Machine-learning estimates for real and hypothetical materials (not first-principles results)

With ML-DFT-r2SCAN, we obtain for crystalline Hf3Ag/a-Al2O3 (remark: a learned potential made the glass) an unrelaxed interfacial separation energy per unit area of 3.62 J m⁻².

With an ML model of a dielectric-dependent hybrid + SOC, we obtain for the interface of KTa0.25Nb0.75O3 with LaAl0.5Y0.5O3 (substrate: CaHf0.25Ti0.75O3(001)) (remark: this method failed a lab check) a conduction band offset ΔEc (positive if lower in KTa0.25Nb0.75O3) of 3.71 eV.